Estimates, from a fitted model

# ML-estimated bandgap [electronvolts]; ML-estimated Debye temperature [kelvin]
Cu0.881Gd0.8316Ga4.7124Se7.575: 1.88 232
CaPt₄Se₁₂Zn₃ (#204): 0.98 217
LaTbO3: 5.25 399
CoEu₂OS₆Si₂: 2.09 284
EuScCuSe3: 1.40 238
Cr₀.₇₅In₀.₂₅AgP₂S₆: 1.40 234
AlNi₂Te₅Y: 0.38 203
Ba₅CuO₆: 2.10 289
TmBi₂Br₀.₀₆Cl₀.₉₄O₄: 2.53 281
Cu₁.₇Au₀.₁Se: 1.22 205
Ba₀.₆₅Sr₀.₃₅Si₂: 1.23 327
RbK2AuO2: 2.27 188
Cs6K3TlSb3Cl19: 2.97 152
ErInO₉W₂: 3.79 329
Mn₃Rb₂Se₄: 2.35 176
Fm-3m Cs2NaVF6: 3.32 276
As₂B₃InS₁₅Tl₄: 2.21 195
K₆Mo₁₀O₃₃: 3.58 253
Ca₂HfLi₆O₁₃Pt₃: 2.44 404
CsNbS₀.₀₂Se₁.₉₈O₇: 4.07 264
Ag₂Al₂S₃Te: 2.88 236
TlS1.95Se0.05: 1.85 151
LiNaS₀.₁Te₀.₉: 2.93 251
AsMnSe₃: 1.58 195
Cd₂FP: 1.84 246
Cs₁.₄K₀.₆HgO₂: 3.14 146
CaO₂PTa: 1.28 396
Sn₂Bi₀.₁Sb₀.₉S₂I₃: 1.53 144
BiS₃Sc (#62): 1.23 241
CsSb₀.₈As₀.₂S₂: 2.28 142
Ge₂Lu₆Se₁₄Zn: 1.81 221
K2Dy0.5Yb1.5Ti3O10: 3.22 501